Compound & Space group & Method & Result \\
\hline
AgZn$_{2}$GaTe$_{2}$S$_{2}$ & #8 & ML-r2SCAN+rVV10 & vibrational free energy at 200 K -1.5 meV atom⁻¹ \\
BiPSe$_{4}$ & #112 & ML-r2SCAN+rVV10 & electron eff. mass (ab plane) 0.50 m_e \\